These calculated values have been blurred a little, so none is exact.

According to approximate r2SCAN+rVV10 with HSE06 band edges, the φBn for the TiH2(101) [I4/mmm]/Ba3GeO(010) [Pnma] contact (remark: this method failed a lab check: a barrier's change between two metals on one substrate) equals 0.33 eV.
For HfW2 on AlGaN2(10-10) (remark: this method failed its lab check), we find the approximate r2SCAN with HSE06 band edges φBn to be 1.7 eV.
The approximate r2SCAN+rVV10 with HSE06 band edges data give the φBn for the CuAl2(110) [I4/mcm]/SiO2(01-11) [P3221] contact (remark: this method failed a lab check: a barrier's change between two metals on one substrate) as 3.2 eV.
For Pm-3m MgAg(100) on P3121 GeO2(10-11) (remark: this method failed a lab check: a barrier's change between two metals on one substrate), approximate r2SCAN+rVV10 with HSE06 band edges gives the φBn as 0.13 eV.
For the HfSi–c-BN(001) interface (remark: this method failed its lab check), approximate r2SCAN with HSE06 band edges gives the φBn as 3.58 eV.
With the approximate r2SCAN+rVV10 with HSE06 band edges functional, the φBn for the PtSi(100) [Pnma]/GaP(110) [F-43m] contact (remark: this method failed a lab check: a barrier's change between two metals on one substrate) works out to about 1.31 eV.
Within the approximate r2SCAN+rVV10 with HSE06 band edges approximation, the φBn for the Pt(001)/TiO2(100) (rutile type) interface takes the value about 0.9 eV.
The approximate r2SCAN with HSE06 band edges functional places the φBn for the HfRu–Ge(111) interface (remark: this method failed its lab check) at 0.35 eV.
When the RhGa–3C-SiC(110) interface (remark: this method failed its lab check) is treated with approximate r2SCAN with HSE06 band edges, the φBn is 0.72 eV.
The approximate r2SCAN with HSE06 band edges data give the φBn for the WC–β-Ga2O3(100) interface (remark: this method failed its lab check) as 0.27 eV.
